Approximate values from a learned model for possibly hypothetical materials (not simulated directly).

## Y2CoRhGa2 (space group P-4m2)
ML-r2SCAN results
width of hyperbolic range: 0.000 eV

## Y6CuTe5 (space group C2/m, no. 12)
ML-r2SCAN results
width of hyperbolic range: 0.000 eV

## BaRuP3 (space group I4mm, no. 107)
ML-r2SCAN results
width of hyperbolic range: 0.000 eV

## La13Mg2In2Si9Ag6 (space group P-6, no. 174)
ML-r2SCAN results
width of hyperbolic range: 0.000 eV